Crystal; Space group; Case; Functional; Remark; Result
Ag2CdTiSe3S; Cm, no. 8; -; ML-r²SCAN; -; effective mass of holes 0.9 m0
NaAl3O6H2; R-3m, no. 166; -; ML-r²SCAN; -; effective mass of holes 3.0 m0
Cs2ReO3Cl3(100) surface; Pnma, no. 62; -; ML-r2SCAN+rVV10; -; ionization energy 6.2 eV
PbTi9O20; C2/m, no. 12; Ti-site Al; ML-HSE; further charges may be stable; (0/1-) acceptor level above the valence band 0.7 eV
Er7V9O24; P4_2/mnm, no. 136; -; ML-r2SCAN+U; -; bulk modulus B0 191 GPa
SrHf4(AsO4)6; P-1, no. 2; -; ML-r²SCAN; -; predicted band gap 5.0 eV
Pb3As2S8; I4_1/a, no. 88; -; ML-HSE; -; predicted band gap 2.4 eV
K4Dy15Cu2; R-3m, no. 166; -; ML-r²SCAN; -; G 13 GPa